Machine-learning estimates, not calculations

ML-predicted HSE06 run on 4H-SiC [P63mc], nearest-neighbor pair of Sb substituting for C and Ni at a Si site (remark: shallow levels aren't counted) finished: ε(0/-1) referenced to the valence band edge = 1.83 eV
estimated HSE06 run on monoclinic ZrO2, W_Zr substitutional defect paired with substitutional Ga on the Zr site at nearest-neighbour distance (remark: shallow levels aren't counted) finished: ε(+2/+1) above the valence band maximum = 0.41 eV
ML-predicted HSE06 run on quartz-type GeO2, Ga on the Ge sublattice paired with C occupying one O site at nearest-neighbour distance (remark: shallow levels aren't counted) finished: +3/+2 thermodynamic level (from VBM) = 1.21 eV
ML-estimated r2SCAN run on GaP [F-43m], mobile interstitial Pd [0], zinc-blende finished: migration barrier = 0.51 eV
estimated HSE06 run on orthorhombic Si2N2O, 1NN complex of one Li atom in place of a host Si atom with Sc occupying one Si site finished: reaction energy gain for Li_Si(-3) + Sc_Si(-1) → Li_Si–Sc_Si(-4) = -1.73 eV
ML-estimated HSE06 run on anatase TiO2, Na interstitial paired with a single Y atom replacing Ti at nearest-neighbour distance finished: energy lowering upon pairing, Y_Ti(+1) + Na_i(+1) → Y_Ti–Na_i(+2) = 0.02 eV
ML-predicted HSE06 run on wurtzite ZnO, In_Zn-F_i pair finished: binding energy (positive if they attract) (In_Zn(+1) + F_i(0) → In_Zn–F_i(+1)) = 0.14 eV
surrogate HSE06 run on bixbyite In2O3, complex of substitutional Lu on the In sublattice and a missing O atom finished: neutral complex dissociation energy = -0.23 eV
ML-estimated HSE06 run on HfZrO4 [Pc], interstitial Na atom directly beside substitutional Si on the Zr site, an ordered alloy (remark: shallow levels aren't counted) finished: ε(+1/0) measured down from the conduction band edge = 0.63 eV
estimated HSE06 run on tetragonal SrTiO3, single Re atom replacing Ti directly beside substitutional Ag on the Ti site finished: binding energy (positive if they attract) (Ag_Ti(-1) + Re_Ti(+3) → Ag_Ti–Re_Ti(+2)) = 0.27 eV
estimated HSE06 run on HfSiO4 [I41/amd], Re_Si substitution next to a Cu interstitial finished: binding energy (positive if they attract) (Re_Si(+1) + Cu_i(+1) → Re_Si–Cu_i(+2)) = 0.19 eV
ML-HSE06 run on zinc-blende InP, complex of Fe at an In site and a Cl_i interstitial finished: stabilization energy of the pair in Fe_In(-1) + Cl_i(-1) → Fe_In–Cl_i(-2) = 0.14 eV